Crystal, Functional, Remark, Work of separation [J/m²]
lithium zinc phosphide (110)/silver zinc tin sulfide (001) interface, ML-r2SCAN+rVV10, this method failed a lab check, 0.72
Cmc21 Sr2Nb2O7(010) on R3m BaTiO3(11-20), ML-r2SCAN+rVV10, this method failed a lab check, 1.10
SrNbO₃(010)/rhodium(111) interface, ML-r2SCAN+rVV10, this method failed a lab check, 3.07
rhombohedral gallium oxide (101̄1)/Ta₃AlC₂(0001) interface, ML-r2SCAN+rVV10, this method failed a lab check, 3.63
magnesium fluoride (110)/indium monoselenide (0001) [P6₃/mmc] interface, ML-r2SCAN+rVV10, this method failed a lab check, 0.23
SrPd₂(110)/SrMg₂N₂(101̄1) interface, ML-r2SCAN+rVV10, this method failed a lab check, 1.41
"thulium(101̄0)/tungsten disulfide (0001) interface, coincidence cell 2", ML-r2SCAN+rVV10, this method failed a lab check, 1.38
"iridium oxide (100)/CaMg₂As₂(0001) interface, coincidence cell 2", ML-r2SCAN+rVV10, this method failed a lab check, 2.17
SrSn₂As₂(0001)/barium selenide (100) interface, ML-r2SCAN+rVV10, this method failed a lab check, 0.36
hexagonal lanthanum(0001)/YAG(110) interface, ML-r2SCAN+rVV10, this method failed a lab check, 2.17
R-3m Sr3P2O8(0001) on Fm-3m NaH(100), ML-r2SCAN+rVV10, this method failed a lab check, 0.43
titanium diantimonide (112)/ditantalum silicide (101) interface, ML-r2SCAN+rVV10, this method failed a lab check, 2.78